Estimated by a model fitted to DFT

1T'-MoTe2(001) covered by B2 TiTc(100) by estimated r2SCAN+rVV10 → work of separation 2.09 J/m²
Pnma Ca2Ge(100) on R-3c AlF3(10-11) by estimated r2SCAN+rVV10 → work of separation 1.14 J/m²
orthorhombic CaTi2O4(001) covered by rhombohedral Bi(01-12) by estimated r2SCAN+rVV10 → work of separation 1.2 J/m²
Y(0001) deposited on MoN(10−11) (δ-MoN structure) by estimated r2SCAN+rVV10 (remark: this method has passed no lab check, and failed one on pairs that react) → work of separation 3.55 J/m²
monoclinic Ni3Sn4(100) covered by cubic LaSe(100) by estimated r2SCAN+rVV10 → work of separation 1.9 J/m²
P63/mmc Cd(10-10) on C2/m Al2O3(100) by estimated r2SCAN+rVV10 (remark: this method failed a lab check: work of separation) → work of separation 0.44 J/m²
Fm-3m TiC(100) on P63/mmc Sr(0001) by estimated r2SCAN+rVV10 → work of separation 1.61 J/m²
orthorhombic P(010) covered by hexagonal Ru2B3(10-10) by estimated r2SCAN+rVV10 (remark: this method failed a lab check: work of separation) → work of separation 1.53 J/m²
CsCl-type SmRh(110) covered by cubic HfRu(100) by estimated r2SCAN+rVV10 → work of separation 3.76 J/m²
orthorhombic Fe3Al2Si4(010) covered by fcc Au(100) by estimated r2SCAN+rVV10 → work of separation 3.22 J/m²
C40 TaGe2(10-10) covered by B2 PrMg(110) by estimated r2SCAN+rVV10 → work of separation 2.65 J/m²
hexagonal Sr(10-10) covered by 1T'-MoTe2(001) by estimated r2SCAN+rVV10 → work of separation 1.35 J/m²